Predictions of a model fitted to DFT for materials that may not exist (not simulated directly).

ML-r2SCAN meta-GGA run on Sm on 3C-SiC(001) finished: interface energy = 0.96 J m⁻²
ML-r²SCAN+rVV10 with HSE06 band edges run on V (110) in contact with wurtzite-structured AlN (11−20) finished: Schottky barrier to the conduction band = 2.45 eV
ML-r2SCAN meta-GGA run on La3IrIn (space group P21/m), (001) surface finished: surface formation energy = 0.71 J m⁻²
ML-r²SCAN+rVV10 run on TbMg (110) [Pm-3m] covered by HfSiS (001) [P4/nmm] (remark: this method failed a lab check) finished: work of interfacial separation = 1.66 J m⁻²
ML-r²SCAN with hybrid band edges run on a-Ge0.9Ta0.1O2.05/GaN (remark: a learned potential made the glass; this method failed a lab check) finished: conduction-edge offset (insulator minus the semiconductor) = 1.10 eV
ML-r²SCAN+rVV10 with HSE06 band edges run on CoPt (001) [P4/mmm]/MgAl2O4 (111) [Fd-3m] Schottky contact (remark: this method failed a lab check) finished: Schottky barrier to the conduction band = 2.93 eV
ML-r²SCAN+rVV10 run on LiTlCdSe3 (space group Cm) finished: κ_L (avg., isotopically pure, 300 K, r2SCAN-BTE) = 2.67 W m-1 K-1
ML-HSE06 on a learned potential's paths run on Ag2CdSnTe4 (space group I-42m), vacancy-mediated Ag self-diffusion, ion charge: 1, path: the easiest finished: E_mig = 0.77 eV
ML-r²SCANh run on TaNbAg2O6 (space group P1) finished: static dielectric constant = 48.7
ML-r²SCAN+rVV10 run on Ag (111) in contact with Si-terminated X1 oxyorthosilicate-structured La2SiO5 (010) (remark: this method failed a lab check) finished: work of separation (WoS) = 0.64 J m⁻²
ML-r2SCAN meta-GGA run on Zr2V2CuC3 (space group P63/mmc) finished: elastic shear modulus = 96 GPa
ML-r2SCAN meta-GGA run on CaGa3Fe2Ge4 (space group C2/m) finished: elastic shear modulus = 40.8 GPa